Estimates, from a fitted model

For each compound: ML-estimated bulk modulus [GPa]; ML-estimated Debye temperature Θ_D [kelvin]; ML-estimated formation enthalpy [eV/atom]; ML-estimated atomic volume Ω [Å³]; ML-estimated thermal conductivity k [W/(m K)]
EuCuCl: 39, 210, -1.37, 24, 2.37
P12O (R-3m): 25, 320, -0.15, 21, 4.35
GeO2F: 46, 390, -1.92, 12.2, 8.1
Ca2BeTeO6: 160, 600, -2.62, 11.0, 3.31
EuRhAl3 (I4mm): 80, 300, -0.72, 19.0, 14.5
Ta0.28Ru0.72P (Cmcm): 210, 420, -0.69, 14.0, 12.1
ZrPSe: 100, 370, -1.32, 18.9, 4.29
MnAl3Fe3O10: 180, 640, -2.53, 10.2, 6.2
La2AuPd2: 78, 180, -0.87, 23, 11.5
Ta3Fe: 230, 300, -0.07, 16.2, 16.8
Hf0.467Zr0.467Nb0.152Ga0.914: 120, 320, -0.62, 18.6, 12.8
InAs5O14: 51, 360, -1.47, 13.4, 3.94
Ba2CeNi3O7: 110, 370, -2.37, 13.7, 2.56
Cu2MoO5: 58, 320, -1.39, 13.3, 1.95
InH2: 16, 200, 0.23, 16.0, 6.3
Cu85N15: 130, 310, 0.15, 12.2, 20.8